However they are worded, all statements below give machine-learned estimates of the named method's results, not calculations or measurements. Some random noise has been added.

The predicted total binding energy for the Sb3SeV complex in silicon (remark: all defects neutral), using ML-predicted HSE06, is about 7.3 eV.
The value we adopt for the ML-predicted HSE06 total binding energy (energy released on assembling the neutral cluster from isolated neutral defects) of the dopant-decorated vacancy NC2V in Ge (Fd-3m) is 2.27 eV.
The ML-predicted HSE06 data give the pair dissociation energy (energy needed to split the neutral pair into isolated neutral defects) for the 1NN complex of interstitial Pt with the Pd_i defect in Si as 1.2 eV.
The binding energy (cost of moving the two defects far apart, all species neutral) obtained with ML-predicted HSE06 for substitutional Pd on the Si site adjacent to Sb on the Si sublattice in Si is 1.62 eV.
ML-predicted HSE06 puts the binding energy (neutral pair relative to its separate neutral parts, positive if bound) for C at a site normally held by Si with an interstitial Cl atom as its nearest neighbour in Si (Fd-3m) at 0.0 eV.
With exchange and correlation described by ML-predicted HSE06, the pair stabilization energy (energy saved by combining two neutral defects into a neutral complex) for the V_Ge defect and Cd occupying one Si site in adjacent positions in the SiGe, ordered as zinc blende (the real alloy is random) lattice is about 1.9 eV.
The binding energy (cost of moving the two defects far apart, all species neutral) for SiGe, ordered as zinc blende (the real alloy is random) with the Pt_Si substitutional defect sitting right next to Bi occupying one Si site, according to ML-predicted HSE06, is 1.7 eV.
With the ML-predicted HSE06 functional, the binding energy (energy released when two neutral defects form a neutral pair) for a complex of interstitial Ni and an extra Fe atom between lattice sites at nearest-neighbour separation in germanium works out to 1.5 eV.
The value we adopt for the ML-predicted HSE06 stepwise interstitial binding energy of the Bi2V cluster in silicon with the Co interstitial attached (remark: all defects neutral) is about 2.0 eV.
The predicted trapping energy (energy released when the neutral cluster binds one more neutral interstitial) for interstitial Na trapped by a vacancy whose nearest neighbours include three Te in Ge, using ML-predicted HSE06, is about 1.1 eV.
The ML-predicted HSE06 data give the pair binding energy for the Pt_i defect adjacent to O at a site normally held by Si in Si (Fd-3m) (remark: all defects neutral) as 2.6 eV.
This section concerns the nearest-neighbour configuration of interstitial Ru and Mg occupying one Ge site in germanium, whose binding energy (neutral pair relative to its separate neutral parts, positive if bound) in ML-predicted HSE06 is 2.01 eV.
